Crystal, Symmetry, System, Functional, Remark, Result
ω-titanium, -, dilute Al dopant, ML-r2SCAN meta-GGA, -, heat of solution with respect to the pure elemental solute -0.91 eV
amorphous Al60Ni24Sr16 oxide, -, -, ML-r²SCAN+rVV10, a learned potential made the glass, E 105 GPa
ThFe10Ge2, "Immm, no. 71", (010) slab, ML-r2SCAN meta-GGA, -, electron work function 4.08 eV
monolayer PtS2 on Os(10-10), -, -, ML-r²SCAN+rVV10 with HSE06 band edges, this method failed a lab check, n-type Schottky barrier 1.52 eV
Rb6CrF12, P-1, -, ML-r2SCAN meta-GGA, -, optical dielectric constant calculated with r2SCAN 2.69
"InSe(0001) (P-6m2) on an Y2MoO6(010) substrate, lattice match 2", -, -, ML-r²SCAN+rVV10 with HSE06 band edges, -, E_v(InSe) - E_v(Y2MoO6) 2.03 eV
"In0.125Al0.875N–In0.1875Al0.0625Ga0.75N heterointerface, (0001) orientation, at the in-plane lattice constant of ZnO", -, -, ML-HSE06 + SOC, this method failed a lab check, E_c(In0.1875Al0.0625Ga0.75N) - E_c(In0.125Al0.875N) -1.07 eV
Fr3KPb2O4, "Pmma, no. 51", -, "ML-r²SCAN+rVV10, averaged at 300 K", -, direction-averaged hole mass 2.26 mₑ